ML-r²SCAN predicts that Mg3Zr4Ge2 in Amm2 has a states at Fermi level of 0.496 per eV per atom.